Values estimated by a neural network for real and hypothetical materials (not calculations):

Crystal & Symmetry & System & Method & Remark & Result \\
\hline
trigonal CdGaAsS & P3m1 & temperature: 300 & ML-r2SCAN & - & average lattice thermal conductivity κ$_L$ at room temperature without isotope scattering (Boltzmann transport equation, r2SCAN) 15.5 W/mK \\
monoclinic Rh$_2$Mo$_3$O$_{12}$ & C2/c & - & ML-HSE06 & - & high-frequency dielectric constant ε$_∞$ 4.96 \\
rhombohedral RbSn$_2$(AsO$_4$)$_3$ & R$\bar{3}$c & neutral O vacancy, O-rich chemical potentials & ML-r2SCAN & - & defect formation energy 2.62 eV \\
monoclinic CaTe$_2$O$_5$ & P2$_1$/c & C substitutional on O & ML-r2SCAN with HSE06 band edges & further charges may be stable & (+/0) charge transition level above the VBM 2.71 eV \\